Output of a DFT surrogate for known or invented materials

Within ML-r2SCAN+rVV10, BeCdSn3Se5O3 (P3m1) is found to have a highest phonon frequency of 981 cm-1. Within ML-r2SCAN meta-GGA, half-Heusler MnPtSb is found to have a highest phonon frequency of 204 cm-1. CdCuF4 (I4_1/a, No. 88) was studied in ML-r2SCAN meta-GGA, where its highest phonon frequency equals 548 cm-1. Ba2Cu2AsP (P4/mmm) was studied in ML-r2SCAN meta-GGA, where its highest phonon frequency equals 270 cm-1.